Surrogate-model predictions

Sr4P2O (001)/rhombohedral Al2O3 (11-23) interface / ML-estimated r2SCAN+rVV10 / work of separation W_sep 2.04 J m⁻²
Zr3AlN (010)/NbSi2 (10-10) interface / ML-estimated r2SCAN+rVV10 / work of separation W_sep 3.9 J m⁻²